About these data: all values are estimated by a machine-learned model of the named method and are neither calculated nor measured. Some random noise has been added.

For the silver-niobium pair (Agᵢ–Nbᵢ) in zinc blende Si₀.₅Ge₀.₅ (an ordered alloy), we find the surrogate HSE06 binding energy Eb for neutral defects (isolated defects minus complex) to be 0.8 eV.
If you need the E_bind (neutral pair from neutral constituents, energy cost of separating the pair) for the complex formed by Sc at a substitutional site and Zn at a substitutional site in silicon-I, surrogate HSE06 gives 1.5 eV.
The short answer is that the surrogate HSE06 neutral-interstitial binding energy for Au at an interstitial site bound to the vacancy-centred ZnV cluster in diamond cubic elemental silicon is 4.9 eV.
System: the Ag-La pair (AgGe–LaSi) in zincblende SiGe (ordered alloy); functional: surrogate HSE06; E_b (energy cost of separating the pair) for neutral pair from neutral constituents: 1.7 eV.
In surrogate HSE06, the association energy (positive if bound) for neutral pair from neutral constituents associated with Br on Ge's site next to Mn on Ge's site in diamond-cubic Ge (Fd-3m) is 1.7 eV.
The surrogate HSE06 prediction for the pairing energy for neutral pair from neutral constituents (> 0 is attractive) of a sulfur–sulfur defect pair (S_Ge–S_i) in germanium is 1.3 eV.
Next is the dopant-decorated vacancy BiAl2V in diamond-cubic Ge (Fd-3m) (remark: all defects neutral), where surrogate HSE06 puts the total vacancy-dopant binding energy at 2.91 eV.
The entry for the Al–W complex (Al_Ge–W_i) in zinc-blende SiGe (modeled as an ordered alloy) records the surrogate HSE06 binding energy (neutral pair from neutral constituents, positive means attraction) as 1.4 eV.
The surrogate HSE06 interstitial detachment energy (cost of moving the added interstitial far from the cluster, all species neutral) for an extra W atom between lattice sites bound to the vacancy-centred Ge4V cluster in silicon-I is 2.94 eV.
For a nickel substitutional on germanium adjacent to an yttrium substitutional on germanium in zinc-blende Si₀.₅Ge₀.₅ (F4̄3m, an ordered alloy), the complex binding energy (positive = bound) for neutral defects at the surrogate HSE06 level of theory is 1.07 eV.
With surrogate HSE06, the binding energy of the complex (neutral defects, energy cost of separating the pair) for a Fe–Ga defect pair (Fe$_{Ge}$–Ga$_{Si}$) in zinc-blende SiGe (ordered arrangement of the alloy atoms) is about 0.0 eV.
